Machine-learning estimates for possibly hypothetical materials (not first-principles results):

| Compound | Symmetry | Functional | Result |
|---|---|---|---|
| SrZnZr | Pnma | ML-r2SCAN | free-carrier plasma frequency 1.81 eV |
| Li2FeF4 | P42/mnm | ML-r2SCAN+U and HSE06 | high-frequency dielectric constant ε∞ 2.14 |